Estimates for ideal, clean interfaces

Pbcn W2C(101)/I4/mmm Gd2BiO2(101) interface / ML-predicted r2SCAN+rVV10 / work of separation W_sep: 2.6 J m⁻²
Zn(0001) in contact with Sr-terminated SrZrO3(010) / ML-predicted r2SCAN+rVV10 (remark: this method failed a lab check: a work of adhesion's change between two substrates) / work of separation W_sep: 0.92 J m⁻²
Fm-3m Pd(100)/Pna21 ZnCl2(100) interface / ML-predicted r2SCAN+rVV10 (remark: this method failed a lab check: work of separation) / work of separation W_sep: 1.11 J m⁻²
Fm-3m Cu(100)/I-42m V3S(100) interface / ML-predicted r2SCAN+rVV10 / work of separation W_sep: 3.03 J m⁻²
Fddd TiSi2(111)/Fm-3m Ag(100) interface / ML-predicted r2SCAN+rVV10 / work of separation W_sep: 1.84 J m⁻²
Fm-3m TaC(100) on Pnma TiB(210) / ML-predicted r2SCAN+rVV10 / work of separation W_sep: 3.86 J m⁻²
R-3m NaHoS2(0001)/R-3m RbTmO2(0001) interface / ML-predicted r2SCAN+rVV10 / work of separation W_sep: 1 J m⁻²
P-3m1 PtSe2(0001)/R-3c InF3(0001) interface / ML-predicted r2SCAN+rVV10 (remark: this method failed a lab check: work of separation) / work of separation W_sep: 0.19 J m⁻²
Pnma MgB4(001) on I-4 InPS4(100) / ML-predicted r2SCAN+rVV10 / work of separation W_sep: 1.75 J m⁻²
Pnma Co2Si(001)/Fm-3m Rb2TeCl6(100) interface / ML-predicted r2SCAN+rVV10 (remark: this method failed a lab check: work of separation) / work of separation W_sep: 0.44 J m⁻²
Pnma Sr2Ge(001) on I-42d AgAlS2(110) / ML-predicted r2SCAN+rVV10 / work of separation W_sep: 1.16 J m⁻²
P63/mmc Sm(0001)/Cmcm TlI(010) interface / ML-predicted r2SCAN+rVV10 (remark: this method failed a lab check: work of separation) / work of separation W_sep: 1.15 J m⁻²
Cmce Ga(001) on R-3m RbLaS2(0001) / ML-predicted r2SCAN+rVV10 (remark: this method failed a lab check: work of separation) / work of separation W_sep: 0.29 J m⁻²
P-6m2 ZrTe(10-11)/Pmmn Cu3Sn(100) interface / ML-predicted r2SCAN+rVV10 / work of separation W_sep: 2.03 J m⁻²
P42/nmc ZrO2(101)/I4/mcm RbN3(100) interface / ML-predicted r2SCAN+rVV10 / work of separation W_sep: 0.73 J m⁻²
Pnma NdGaO3(100)/Pbca HfO2(010) interface / ML-predicted r2SCAN+rVV10 / work of separation W_sep: 2.63 J m⁻²
P63/mcm Ti5Si3(10-10)/I4/mmm Sr2ZnN2(001) interface / ML-predicted r2SCAN+rVV10 (remark: this method failed a lab check: work of separation) / work of separation W_sep: 2.1 J m⁻²
P-3m1 Co2AlSi2(01-11) on Fm-3m NiSi2(111) / ML-predicted r2SCAN+rVV10 / work of separation W_sep: 2.28 J m⁻²
Fm-3m Pt(111)/Pmn21 Cu2CdGeS4(010) interface / ML-predicted r2SCAN+rVV10 (remark: this method failed a lab check: work of separation) / work of separation W_sep: 1.55 J m⁻²
R-3m KYS2(0001) on Pnma CaH2(001) / ML-predicted r2SCAN+rVV10 / work of separation W_sep: 0.25 J m⁻²
Im-3m W(110)/I-42d ZnCN2(110) interface / ML-predicted r2SCAN+rVV10 (remark: this method failed a lab check: work of separation) / work of separation W_sep: 1.47 J m⁻²
P63/mmc InGaO3(0001) on P3m1 CuScS2(11-20) / ML-predicted r2SCAN+rVV10 / work of separation W_sep: 1.14 J m⁻²
Pm-3m YbHg(110)/P4/mbm Ta3B2(110) interface / ML-predicted r2SCAN+rVV10 / work of separation W_sep: 2.8 J m⁻²
Mo(110) in contact with YSi(010) / ML-predicted r2SCAN+rVV10 (remark: this method has passed no lab check, and failed one on pairs that react) / work of separation W_sep: 2.84 J m⁻²